Estimates, from a fitted model

# ML-estimated elastic constant c33 [GPa]; ML-estimated Debye temperature [kelvin]; ML-estimated bulk modulus [gigapascals]
Zn$_{3}$Sc$_{2}$F$_{12}$ is 140, 410, 74
Si3Pt5 is 310, 279, 219
TbNi2Al2C is 230, 407, 138
EuHo$_{2}$B$_{4}$Pd$_{4}$C$_{4}$ is 240, 332, 146
Si$_{0.94}$Ge$_{0.06}$O$_{2}$ is 110, 566, 44.0
Mg$_{0.96}$Mn$_{0.04}$O$_{2}$H$_{2}$ is 49, 570, 41.3
rhombohedral Tl$_{3}$SbSe$_{3}$ (#160) is 31, 107, 19.2
F is 11, 157, 4.01
Mo$_{5}$Ce$_{2}$C$_{2}$O$_{3}$ is 330, 381, 190
Al$_{0.56}$Sc$_{0.44}$N is 260, 752, 170
Pt$_{4}$OsMg is 330, 284, 234
V$_{4}$Na$_{2}$O$_{11}$ is 80, 427, 56
ScSrSi$_{4}$N$_{7}$ is 360, 767, 192